Estimated by a model fitted to DFT

| Compound | Theory | Remark | Work of separation [J m-2] |
|---|---|---|---|
| monoclinic HfO2 (10-1) on a MgSiN2 (100) substrate | ML-estimated r2SCAN+rVV10 | - | 2.53 |
| NiGe (001) on a Pt (110) substrate | ML-estimated r2SCAN+rVV10 | - | 3.95 |
| Ba(110) on C(001) (diamond structure) | ML-estimated r2SCAN+rVV10 | this method failed its lab check | 2.09 |
| MoO3 (100) on an YCuS2 (100) substrate | ML-estimated r2SCAN+rVV10 | - | 0.6 |